Machine-learning estimates, not calculations

Task: estimate the ML-HSE06 result for the complex formed by a potassium interstitial defect and a carbon-for-aluminum substitution in AlN (remark: shallow levels aren't counted).
Answer: ε(2−/4−) − E_v 5.28 eV

Q: What does ML-predicted HSE06 give for the complex formed by a cadmium-for-boron substitution and a carbon-for-nitrogen substitution in h-BN (remark: shallow levels aren't counted)?
A: The ε(0/−) − E_v is 2.51 eV.

Q: What does ML-HSE06 give for the complex formed by a vacant zirconium site and an aluminum-for-zirconium substitution in monoclinic ZrO2 (remark: shallow levels aren't counted)?
A: The ε(3−/5−) − E_v is 2.31 eV.

Q: What does ML-HSE06 give for La on Ge's site next to interstitial K in rutile GeO2 in P42/mnm (remark: shallow levels aren't counted)?
A: The ε(+/0) − E_v is 0.59 eV.

Q: What does ML-estimated HSE06 give for the complex formed by a titanium-for-silicon substitution and a germanium-for-carbon substitution in 4H-SiC in #186 (remark: shallow levels aren't counted)?
A: The ε(0/−) − E_v is 3.03 eV.

Q: What does ML-predicted HSE06 give for the complex formed by a carbon interstitial defect and a vacant silicon site in α-quartz SiO2 (remark: shallow levels aren't counted)?
A: The ε(3−/4−) − E_v is 7.06 eV.

Task: estimate the ML-predicted HSE06 result for S on Si's site next to interstitial Li in diamond cubic Si in Fd-3m (remark: shallow levels aren't counted).
Answer: ε(2+/+) − E_v 0.06 eV

Q: What does ML-estimated HSE06 give for the complex formed by a zirconium-for-aluminum substitution and an arsenic-for-oxygen substitution in theta-Al2O3 in #12 (remark: shallow levels aren't counted)?
A: The ε(3+/2+) − E_v is 0.75 eV.

Task: estimate the ML-predicted HSE06 result for the complex formed by a fluorine-for-oxygen substitution and an arsenic-for-hafnium substitution in o-HfO2 in #29 (remark: shallow levels aren't counted).
Answer: ε(2−/4−) − E_v 5.39 eV

Task: estimate the surrogate HSE06 result for the complex formed by the oxygen self-interstitial and a sulfur-for-oxygen substitution in beta-Ga2O3 (remark: shallow levels aren't counted).
Answer: ε(2+/0) − E_v 2.34 eV

Task: estimate the ML-estimated HSE06 result for the complex formed by a selenium-for-nitrogen substitution and a carbon-for-nitrogen substitution in GaN (remark: shallow levels aren't counted).
Answer: ε(+/0) − E_v 0.56 eV

Q: What does ML-predicted HSE06 give for the complex formed by a nitrogen interstitial defect and substitutional bromine in C in #227 (remark: shallow levels aren't counted)?
A: The ε(0/−) − E_v is 4.61 eV.